Properties predicted by machine learning for possibly hypothetical materials

According to ML-HSE06 + spin-orbit coupling, Al0.25Ga0.75Sb/In0.25Al0.75As0.5625Sb0.4375 on In0.25Ga0.75Sb(001) (remark: this method failed a lab check) has an E<sub>v</sub>(Al<sub>0.25</sub>Ga<sub>0.75</sub>Sb) - E<sub>v</sub>(In<sub>0.25</sub>Al<sub>0.75</sub>As<sub>0.5625</sub>Sb<sub>0.4375</sub>) of 0.4 eV. According to ML-r2SCAN+U, La<sub>15</sub>Cu<sub>16</sub>ScO<sub>48</sub> in R3, rhombohedral has an incompressibility of 172 GPa.